Rough figures, taken from calculations and perturbed at random.

Our approximate HSE06 estimate of the complex binding energy (positive = bound) for neutral pair from neutral constituents for interstitial C next to interstitial H in diamond cubic Si (Fd-3m) is 3.25 eV.
When Al in place of Ge or Si at the interface of Si0.5Ge0.5 on Si(110) (1.19×10¹⁴ per cm²) (remark: the alloy is an ordered stand-in) is treated with approximate r2SCAN, the segregation energy from bulk Si0.5Ge0.5 is 0.00 eV.
For a lanthanum–oxygen divacancy (V_La–V_O) in hexagonal lanthana (remark: the host may rearrange around v_La–v_O(0); the host may rearrange around v_La(0)), approximate HSE06 gives the complex binding energy (positive = bound) for neutral pair from neutral constituents as about 5.88 eV.
For a system consisting of S in place of As or P at the interface of In0.5Al0.5As on InP(001) (0.72×10¹⁴ per cm²), the approximate r2SCAN segregation energy from bulk InP is -0.02 eV.
For the NiSb2–Si (111) interface (remark: this method failed its lab check), the Schottky barrier to the conduction band expected from approximate r2SCAN with HSE06 band edges is 0.2 eV.
The value we adopt for the approximate HSE06 with spin–orbit coupling impurity segregation energy from the bulk of S substituting for Si on the film side of the interface between Si and amorphous Ti0.50Si0.50 (sample 3, site 5, coordinated by 8 Ti and 1 Si) is -3.51 eV.
The entry for F on the O site next to N on the O site (F_O–N_O) in monoclinic IGZO (InGaZnO4) (P2/m, monoclinic, chemically ordered alloy) records the approximate HSE06 complex binding energy (positive = bound) for neutral pair from neutral constituents as 1.2 eV.
The predicted valence band lineup (Si measured from Si0.75Ge0.25) for the interface of Si on Si0.75Ge0.25(001) (remark: the alloy is an ordered stand-in), using approximate HSE06, is -0.07 eV.
Question: For O as an interstitial at the interface of Ge on Si(110) (1.59×10¹⁴ per cm²), what is the partition energy ΔE_part (in Ge relative to in Si) in approximate r2SCAN? Answer: 1.7 eV.
With the approximate r2SCAN functional, the change in the band offsets of Al0.25Ga0.75N relative to GaN for In substituting for Al or Ga at the Al0.25Ga0.75N/GaN(0001) interface (2.85×10¹⁴/cm²) works out to about -0.09 eV.
